None of the values below was calculated or measured; each is a machine-learned estimate of what the named method would yield. Some random noise has been added.

Question: For the vacancy-centred Sb2NV cluster in germanium, what is the total complex binding energy (summed formation energies of the neutral constituents minus that of the neutral cluster) in estimated HSE06? Answer: 4.6 eV.
Checked the estimated HSE06 binding energy (drop in energy from two distant neutral defects to one neutral pair) for Te at a site normally held by O and one B atom in an interstitial position in adjacent positions in the SrTiO3 lattice and got 0.0 eV.
The relaxed work of separation (impurity left on the energetically preferred surface) for the interface between Ti(0001) and CaF2(111) (fluorite structure) containing F at a dose of 5.6e14 cm^-2 (remark: this method failed a lab check: a work of adhesion's change between two substrates), according to estimated r2SCAN+rVV10, is about 0.7 J/m2.
Applied to the dopant-decorated vacancy P3V in Si (Fd-3m) with an extra Mo atom between lattice sites attached, estimated HSE06 gives the sequential binding energy (energy with which the preformed neutral cluster holds one further neutral interstitial) as about 2.7 eV.
Within the estimated HSE06 approximation, the binding energy (drop in energy from two distant neutral defects to one neutral pair) for Sc2O3 (Ia-3) containing an interstitial Zr atom and an extra Mo atom between lattice sites as nearest neighbours takes the value about 0.5 eV.
For the interface between Co(0001) and SiO2(0001) (quartz structure) containing N impurities at 1.3e15 cm⁻² (remark: this method failed a lab check: a work of adhesion's change between two substrates), the relaxed adhesion energy (work per area to split the interface, minimized over which surface keeps the impurity) at the estimated r2SCAN+rVV10 level of theory is about 0.12 J/m2.
